Surrogate-model predictions

compound & symmetry & system & method & remark & result \\
\hline
monoclinic HfO2 & P21/c & Sn on Hf's site next to interstitial Ni & ML-HSE06 & - & binding energy of the complex ((Sn_Hf–Ni_i) (q = +2) formed from Sn_Hf (q = 0) + Ni_i (q = +2), energy released on pairing) 0.18 eV \\
cubic InP & F-43m & interstitial Lu (Lu_i) diffusion, zinc-blende, q = +3 & surrogate r²SCAN & - & migration barrier 1.57 eV \\
beta-Ga2O3 & - & Si-on-Ga substitution complexed with a Cr interstitial (Si_Ga–Cr_i) & estimated HSE06 & shallow levels aren't counted & (2+/1+) thermodynamic transition level above the valence band edge 3.34 eV \\
zinc-blende GaAs & F-43m & Mg on Ga's site next to interstitial Ga & estimated HSE06 & - & binding energy of the complex (neutral defects, energy released on pairing) 1.94 eV \\
cubic Cu2O & Pn-3m & Mg-on-Cu substitution complexed with a Sc-on-Cu substitution (Mg_Cu–Sc_Cu) & ML-HSE06 & - & binding energy of the complex (E_F at the CBM, energy released on pairing) -0.01 eV \\
anatase TiO2 & - & Al-on-Ti substitution complexed with a C-on-Ti substitution (Al_Ti–C_Ti) & ML-estimated HSE06 & - & binding energy of the complex (E_F at the CBM, energy released on pairing) 0.36 eV \\
2H-WSe2 & P63/mmc & interstitial C next to interstitial Li & surrogate HSE06 & - & binding energy of the complex ((C_i–Li_i) (q = +1) formed from C_i (q = 0) + Li_i (q = +1), energy released on pairing) 0.49 eV \\
InGaZnO4 & P2/m & Mg on In's site next to interstitial O, an ordered alloy & ML-estimated HSE06 & - & binding energy of the complex (E_F at the VBM, energy released on pairing) 0.85 eV \\
monoclinic Al2O3 & C2/m & interstitial W (W_i) diffusion, θ-phase, q = +4 & ML-predicted HSE06 & - & migration barrier 1.77 eV \\
molybdenite (MoS2) & P63/mmc & P-on-S substitution complexed with a N interstitial (P_S–N_i) & surrogate HSE06 & - & binding energy of the complex (neutral defects, energy released on pairing) 1.94 eV \\
cubic ZnS & - & Al-on-Zn substitution complexed with a N-on-S substitution (Al_Zn–N_S) & ML-predicted HSE06 & - & binding energy of the complex (E_F at the CBM, energy released on pairing) 1.01 eV \\
monoclinic HfZrO4 & Pc & F-on-O substitution complexed with a Ge-on-Hf substitution (F_O–Ge_Hf), ordered alloy & ML-HSE06 & - & binding energy of the complex ((F_O–Ge_Hf) (q = +1) formed from F_O (q = +1) + Ge_Hf (q = 0), energy released on pairing) 0.3 eV \\
rutile GeO2 & P42/mnm & Mg-on-Ge substitution complexed with an Y-on-Ge substitution (Mg_Ge–Y_Ge) & ML-estimated HSE06 & shallow levels aren't counted & (0/1−) thermodynamic transition level above the valence band edge 1.04 eV \\
bixbyite In2O3 & Ia-3 & Mg on In's site next to Se on O's site & ML-estimated HSE06 & - & binding energy of the complex ((Mg_In–Se_O) (q = +3) formed from Mg_In (q = -1) + Se_O (q = +4), energy released on pairing) 2.69 eV \\
wurtzite ZnO & P63mc & Ga-on-Zn substitution complexed with a Ge-on-Zn substitution (Ga_Zn–Ge_Zn) & ML-estimated HSE06 & - & binding energy of the complex ((Ga_Zn–Ge_Zn) (q = +2) formed from Ga_Zn (q = +1) + Ge_Zn (q = +1), energy released on pairing) -0.53 eV \\
zircon (ZrSiO4) & - & Be-on-Si substitution complexed with a Ga-on-Zr substitution (Be_Si–Ga_Zr) & surrogate HSE06 & - & binding energy of the complex ((Be_Si–Ga_Zr) (q = -2) formed from Be_Si (q = -1) + Ga_Zr (q = -1), energy released on pairing) 0.1 eV \\